compound  symmetry  functional  estimated band gap Eg [eV]
Ag2Ca(CO3)2  R-3, rhombohedral  ML-hybrid DFT (HSE06)  3.49